A fitted model's guesses for known or invented materials.

We ran ML-r²SCAN+rVV10 on GaSn2Sb [P-421m] and found that its B<sub>0</sub> is 47.4 GPa.
When Pr<sub>6</sub>Zn<sub>5</sub> [P-31m] is calculated with ML-r²SCAN, the B<sub>0</sub> is 47.3 GPa.
We ran ML-GGA-PBEsol on ErZn<sub>2</sub>Pt [P4/mmm] and found that its B<sub>0</sub> is 114 GPa.
We ran ML-r²SCAN on Ba6Zn5Al [Cmmm] and found that its B<sub>0</sub> is 23.0 GPa.
We ran ML-LDA on Y<sub>3</sub>Ge [I-4] and found that its B<sub>0</sub> is 60 GPa.
We ran ML-r²SCAN+rVV10 on S<sub>10</sub>H<sub>8</sub>N<sub>2</sub>O [P-1] and found that its B<sub>0</sub> is 12.2 GPa.
When Sr3V2Cr2NiO14 [C2] is calculated with ML-r²SCAN+U+rVV10, the B<sub>0</sub> is 84 GPa.
We ran ML-r²SCAN on NdAuGa<sub>3</sub> [I4mm] and found that its B<sub>0</sub> is 92 GPa.
We ran ML-r²SCAN on Dy2OSe2 [P4/nmm] and found that its B<sub>0</sub> is 85 GPa.
When LiYb2InGe2 [Pnma] is calculated with ML-r²SCAN, the B<sub>0</sub> is 53 GPa.
When Li<sub>6</sub>TaNbTe<sub>8</sub> [P-4m2] is calculated with ML-r²SCAN, the B<sub>0</sub> is 9.3 GPa.
When Li<sub>3</sub>ScGa<sub>6</sub>O<sub>10</sub> [P-4m2] is calculated with ML-r²SCAN, the B<sub>0</sub> is 108 GPa.